Al2Se3(010) (Pnma) | ML-r2SCAN+rVV10 | surface energy γ: 0.46 J m⁻²
amorphous C-Si-B-H (21 at.% Si, 21 at.% B and 6 at.% H, balance C, density 2.002 g/cm³) | ML-r2SCAN+rVV10 (remark: a learned potential made the glass) | formation energy: 0.38 eV per atom